# Properties predicted by machine learning for known or invented materials (not first-principles results)

Calculations on BiCdTe2Cl (space group Pnma) with ML-HSE06 yield a clamped-ion dielectric permittivity ε(∞) of 9.6.